Approximate values from a learned model for real and hypothetical materials

ZnWNbO₆ (C2/c, monoclinic); ML-DFT (r2SCAN); effective mass of electrons: 3.5 m_0
AgSc(SO4)2 (C2/m); ML-DFT (r2SCAN); effective mass of electrons: 2.8 m_0
Fr₃NpCrI₆Br₃ (P2₁, monoclinic); ML-r2SCAN+U+rVV10; effective mass of electrons: 11.6 m_0
Sr2CBrN2F (P-1); ML-DFT (r2SCAN); effective mass of electrons: 0.54 m_0